Approximate values from a learned model for known or invented materials (not first-principles results).

ML-r2SCAN on a learned potential's paths gives germanium vacancy (Vac_Ge) diffusion in Cu6GeWSe8 in P6_3mc, no. 186 (ion charge: 1, path: the easiest) a migration energy ΔE_m of 1.48 eV.
ML-r2SCAN meta-GGA gives TiMn5Ir2 intermetallic in Immm, no. 71 a ħω_p of 2.95 eV.
ML-r2SCAN+rVV10 with HSE06 band edges gives lithium in an interstitial position (Li_i) in strontium selenide (SrSe) in Fm-3m, no. 225 (defect formation energy minimized over growth conditions) (remark: further charges may be stable) a ΔH_f (E_F = E_VBM + E_g/2) of -0.41 eV.
ML-r2SCAN meta-GGA predicts that the (1 0 0) facet of Ca5Ga2Sb6 (calcium gallium antimonide) in Pbam, no. 55 has a work function φ of 3.12 eV.
ML-r2SCAN+rVV10 predicts that a-B0.74Hf0.18Y0.08Ox (remark: a learned potential made the glass) has a formation energy of -2.90 eV atom⁻¹.
an ML model of a dielectric-dependent hybrid + SOC gives the interface of β-AlGaO3 with β-Al0.75In0.25GaO3 on a (−201) β-In0.25Ga1.75O3 substrate (remark: this method failed a lab check) a CBO (β-Al0.75In0.25GaO3 − β-AlGaO3) of -0.25 eV.
ML-r2SCAN+U predicts that RbUB2O6 in R-3, no. 148 has an effective hole mass of 27.0 m0.
ML-r2SCAN with HSE06 band edges gives fluorine at the oxygen position (FO) in zinc metasilicate (ZnSiO3) in P-1, no. 2 (remark: further charges may be stable) a (+/0) thermodynamic transition level above the valence band edge of 4.81 eV.
ML-HSE06 hybrid DFT predicts that GdYAl2O6 (gadolinium yttrium aluminum oxide) in Pmc2_1, no. 26 has a predicted band gap of 6.92 eV.
ML-r2SCAN meta-GGA gives a Rh5GeP(2 1 5) slab in P4/mmm, no. 123 a work function φ of 4.74 eV.
ML-r2SCAN meta-GGA gives the (100) surface of NaTi5O4 in Pmma a surface energy of 1.17 J/m2.
an ML model of a dielectric-dependent hybrid + SOC predicts that the interface of BiScO3 with LaAl0.25In0.75O3 on a (001) K0.5Na0.5NbO3 substrate (remark: this method failed a lab check) has a VBO (BiScO3 − LaAl0.25In0.75O3) of 0.70 eV.